Neural-network predictions for possibly hypothetical materials (not calculations)

With ML-DFT-HSE06, we obtain for K3Rb3Np4Pa2O18 (C2) a predicted band gap of 2.81 eV.
Calculations on a H interstitial defect (H_i) in orthorhombic Mo3O12Sc2 with an ML model of the study of a defect (r²SCAN, against HSE06's band edges) (remark: further charges may be stable) yield a defect's formation energy in mid-gap, under the growth that favours it of 0.04 eV.
With ML-DFT-HSE06, we obtain for triclinic Cd2CuF8Sr (P-1) a predicted band gap of 5.02 eV.
With ML-r²SCAN+rVV10, we obtain for the neutral S vacancy (V_S) in monoclinic AgSSb (C2/m) (S-rich growth conditions) a formation energy of 1.26 eV.
Calculations on the zircon-type HfSiO4 (100)/hexagonal WS2 (0001) interface with ML-r²SCAN+rVV10 with HSE06 band edges yield a valence offset (film less substrate) of -3.65 eV.
Calculations on Si17Sb16Se67 glass with ML-r²SCAN+rVV10 (remark: a learned potential made the glass) yield a formation energy of -0.28 eV/atom.
Calculations on an isolated Ir impurity in tetragonal Sn (I41/amd) with ML-DFT-r2SCAN yield a heat of solution from its element of 0.24 eV.
Calculations on I4/mmm TiAl3(001) on I4/mmm Ca4Sb2O(001) with ML-r²SCAN+rVV10 with HSE06 band edges (remark: this method failed a lab check) yield an electron barrier of 0.20 eV.